Surrogate-model predictions

1. Im-3m Nb(110) on P6/mmm HfB2(0001): surrogate r2SCAN+rVV10 work of separation 6.78 J/m²
2. YAg(110) [Pm-3m] deposited on HfB₂(10-11) [P6/mmm]: surrogate r2SCAN+rVV10 work of separation 2.81 J/m²
3. AlGaN₂(100) [Pmc2₁] [wurtzite (11-20)] deposited on NaMgF₃(010) [Pnma]: surrogate r2SCAN+rVV10 work of separation 2.03 J/m²
4. SiC₂N₄(100) [Pn-3m] deposited on BeS(100) [F-43m]: surrogate r2SCAN+rVV10 work of separation 1.9 J/m²
5. LaSn₃(111) [Pm-3m] deposited on BaZnO₂(10-10) [P3₁21]: surrogate r2SCAN+rVV10 (remark: this method failed a lab check: work of separation) work of separation 1.35 J/m²
6. CoGa(110) [Pm-3m] deposited on SnO₂(100) [P4₂/mnm]: surrogate r2SCAN+rVV10 (remark: this method failed a lab check: work of separation) work of separation 1.32 J/m²
7. P4/mmm MnIr(110) on C2/m ZnV2O6(001): surrogate r2SCAN+rVV10 (remark: this method failed a lab check: work of separation) work of separation 1.73 J/m²
8. Cu₂ZnSiTe₄(110) [I-42m] deposited on BaCeO₃(010) [Pnma]: surrogate r2SCAN+rVV10 work of separation 0.7 J/m²
9. NbGa₃(001) [I4/mmm] deposited on BaO₂(001) [I4/mmm]: surrogate r2SCAN+rVV10 (remark: this method failed a lab check: work of separation) work of separation 3.6 J/m²
10. YB₄(100) [P4/mbm] deposited on GaAs(111)A [F-43m]: surrogate r2SCAN+rVV10 (remark: this method failed a lab check: work of separation) work of separation 2.24 J/m²
11. As(0001) [R-3m] deposited on Ru(0001) [P6₃/mmc]: surrogate r2SCAN+rVV10 work of separation 2.12 J/m²
12. Fm-3m Co2MnSi(111) on Cmcm YSi(111): surrogate r2SCAN+rVV10 work of separation 3.55 J/m²